Estimated by a model fitted to DFT

Crystal & Space group & Case & Functional & Remark & Result \\
\hline
monoclinic ZrO2 & P21/c & B_Zr-Cl_O pair & ML-HSE06 & shallow levels aren't counted & +2/0 charge-state transition energy above the VBM 0.89 eV \\
C & Fd-3m & Ga substituting C and migrating via a C vacancy, q = 0, diamond-cubic & estimated r2SCAN & - & kinetic barrier to long-range diffusion 8.66 eV \\
Hf0.5Zr0.5O2 in hafnia's polar orthorhombic form, with Hf and Zr in alternate (001) planes & - & I on O's site next to interstitial Li & ML-estimated HSE06 & - & reaction energy gain for I_O(+3) + Li_i(+1) → I_O–Li_i(+4) -0.13 eV \\
4H-SiC & P63mc & complex of the Zn_Si substitutional defect and Sb at a site normally held by Si at nearest-neighbour separation & ML-HSE06 & - & binding energy for E_F pinned at mid-gap 0.87 eV \\
wurtzite BeO & P63mc & single O vacancy immediately neighbouring Mo occupying one Be site & surrogate HSE06 & - & binding energy associated with Mo_Be(0) + v_O(0) → Mo_Be–v_O(0) 2.9 eV \\
monoclinic HfO2 & P21/c & substitutional Fe on the Hf site with a vacancy left by a missing Hf atom as its nearest neighbour & estimated HSE06 & shallow levels aren't counted & charge transition level (-2/-3) below the conduction band minimum 3.44 eV \\
β-Ga2O3 & C2/m & complex of a Cl atom occupying an O site and a Re_Ga substitution & surrogate HSE06 & - & binding energy of the complex formed via Cl_O(+1) + Re_Ga(0) → Cl_O–Re_Ga(+1) 0.04 eV \\
zinc-blende ZnS & - & substitutional hafnium on the zinc sublattice beside hafnium in place of one zinc atom & ML-predicted HSE06 & - & binding energy for Hf_Zn(0) + Hf_Zn(0) → Hf_Zn–Hf_Zn(0) 0.65 eV \\